# Values estimated by a neural network for known or invented materials (not first-principles results)

Mg(10-10) contact to monolayer Sb2Te3 / ML-r2SCAN+rVV10 / work of adhesion W_adh for rigid separation 0.82 J/m²
ordered Cs0.75Rb2.25SbTe3 (space group C2/c, No. 15) / ML-r2SCAN+rVV10 / conduction-band effective mass 1.70 m₀
Ca2PtZrO6 (space group Fm-3m) / ML-r²SCAN / low-frequency dielectric constant 23.3
TaPd3Cu (space group Pm-3m, No. 221) / ML-r²SCAN / compression modulus 206 GPa
Y2FeSb2Ru (space group Pnma, No. 62) / ML-r²SCAN / ω_p 1.45 eV
matlockite-structured LaOCl(001) covered by Cd(0001) / ML-r2SCAN+rVV10 (remark: this method failed a lab check) / reversible work per unit area to separate the interface into two free surfaces 0.30 J/m²
amorphous In96Si4 oxide / ML-r2SCAN+rVV10 (remark: a learned potential made the glass) / formation energy E_f -1.83 eV atom⁻¹
AgPbO2 (space group R-3m, No. 166) / ML-r2SCAN+U / estimated band gap 0.00 eV